Surrogate-model predictions

Crystal, Theory, Remark, Work of separation W_sep [J/m^2]
Ag(100) [Fm3̄m] on top of HfSiS(001) [P4/nmm], ML-estimated r2SCAN+rVV10, -, 0.84
NbSe₂(0001) [P6₃/mmc] on top of Mo₂N(001) [I4₁/amd], ML-estimated r2SCAN+rVV10, -, 1.99
MoSe₂(0001) [P6₃/mmc] on top of GdScO₃(110) [Pnma], ML-estimated r2SCAN+rVV10, -, 0.38
Ti₂GaC(0001) [P6₃/mmc] on top of TiIr₃(110) [Pm3̄m], ML-estimated r2SCAN+rVV10, -, 5.96
F-43m NiMnSb(100) on Pm-3m ThRh3(110), ML-estimated r2SCAN+rVV10, -, 4.13
I41/amd Sn(100) on Fm-3m HgF2(100), ML-estimated r2SCAN+rVV10, this method failed a lab check: work of separation, 2
YPt₂(100) [Fd3̄m] on top of Y₃TaO₇(010) [C222₁], ML-estimated r2SCAN+rVV10, this method failed a lab check: work of separation, 2.79
Pb(111) [Fm3̄m] on top of KAuO₂(011) [Pmmm], ML-estimated r2SCAN+rVV10, this method failed a lab check: work of separation, 0.58
BeS(110) [F4̄3m] on top of SrCO₃(101) [Pnma], ML-estimated r2SCAN+rVV10, -, 0.61
TaB₂(101̄1) [P6/mmm] on top of ErSb(100) [Fm3̄m], ML-estimated r2SCAN+rVV10, -, 1.73
I4/mmm Mn2Au(001) on P42/mnm RuIn3(001), ML-estimated r2SCAN+rVV10, this method failed a lab check: work of separation, 2.47
ZrO₂(101) [P4₂/nmc] on top of BaNiF₆(112̄0) [R3̄m], ML-estimated r2SCAN+rVV10, -, 0.76